Rough figures, taken from calculations and perturbed at random

HfO2 (Pca21), Al on the Hf sublattice and F at a site normally held by O side by side / approximate HSE06 / neutral complex dissociation energy: 5.35 eV